Surrogate-model predictions

* P-3m1 Sc2C(0001) on a P63/mmc SrAgP(0001) substrate: ML-r2SCAN+rVV10 (remark: this method failed a lab check: work of separation) work of separation 2.21 J/m²
* Ir(001) on TeO2(101) (paratellurite structure): ML-r2SCAN+rVV10 (remark: this method failed a lab check: a work of adhesion's change between two substrates) work of separation 1.49 J/m²
* P-43n Ag3PO4(100) on an I4/mmm SnF4(001) substrate: ML-r2SCAN+rVV10 work of separation 0.45 J/m²
* Pnma Co2Si(101) on a P63/mmc BN(0001) substrate: ML-r2SCAN+rVV10 (remark: this method failed a lab check: work of separation) work of separation 0.81 J/m²